Source of all values: a machine-learned model estimating the named method's output, not calculations or measurements. Some random noise has been added.

Our ML-estimated r2SCAN estimate of the interface segregation energy for gold at an interstitial site at the boundary between Ge (110) and a film of Pt (fcc) (remark: an idealized interface) is -2.2 eV.
The ML-estimated HSE06 number for the complex binding energy for neutral pair from neutral constituents (positive = bound) of the boron–arsenic complex (B_i–As_Si) in zincblende SiGe (ordered alloy) is about 0.6 eV.
Our ML-estimated r2SCAN estimate of the relaxed work of separation for W-terminated WC (0001) covered first with a sheet density of 8.9e14 hydrogen atoms per cm² and then with RuAl (110) (remark: not checked against measurements) is 3.3 J m-2.
The value we adopt for the ML-estimated r²SCAN+rVV10 relaxed adhesion energy (work per area to split the interface, minimized over which surface keeps the impurity) of a layer of NiAl (110) on a substrate of VB (101) with fluorine at a coverage of 0.25 ML sandwiched between them (remark: this method has passed no lab check, and failed one on pairs that react) is 2.2 J m-2.
